ML-r2SCAN predicts that RbLa5O5Te3 (P4/nmm) has a predicted bandgap energy of 2.1 eV.